Surrogate-model predictions (not calculations).

When LiTlCe2S4 in Cmcm is calculated with ML-r2SCAN+rVV10, the inverse volume compressibility is 47 GPa. We ran ML-r2SCAN meta-GGA on Gd3Ga6Fe4Ge2Sb4 in I-43m and found that its inverse volume compressibility is 80 GPa.